Provenance: each value below was estimated by a machine-learned model emulating the named method, and none was calculated or measured. Some random noise has been added.

The value we adopt for the ML-estimated DFT-HSE06 E_bind (neutral pair from neutral constituents, positive = bound) of a complex of an interstitial boron atom and arsenic incorporated on the hafnium sublattice (Bᵢ–As_{Hf}) in HfZrO₄ (Pc, monoclinic, atomically ordered alloy) is 3.04 eV.
Note on a film of vanadium(110) on Mn5Si3-type pentatitanium trisilicide (10-10) with N at a coverage of 2/3 ML at the interface (remark: this method has passed no lab check, and failed one on pairs that react): work of separation with ML-estimated r²SCAN+rVV10 is about 3.66 J/m^2.
The ML-estimated DFT-HSE06 prediction for the binding energy (cost of moving the two defects far apart, all species neutral) of a single Te vacancy and the Sr_Te substitutional defect side by side in 1L-MoTe2 is about 0.2 eV.
Density functional theory with ML-estimated DFT-HSE06 puts the binding energy (positive if they attract) (between neutral defects) for a H-for-S substitution adjacent to the Na interstitial in cubic ZnS at 2.5 eV.
If you need the interfacial segregation energy for interstitial Ru sitting between the dizirconium silicide film and the germanium(100) surface (remark: an idealized interface), ML-estimated DFT-r2SCAN gives about -3.3 eV.
ML-estimated DFT-HSE06 | the Ni–Sc complex (Ni(i)–Sc(i)) in hafnon (hafnium silicate) | binding energy (positive if they attract) (between neutral defects) | about 0.6 eV
According to ML-estimated DFT-HSE06, the binding energy (positive if they attract) (between neutral defects) for an antimony dopant on an oxygen site neighboring interstitial titanium in wurtzite zinc monoxide (#186) equals 2.2 eV.
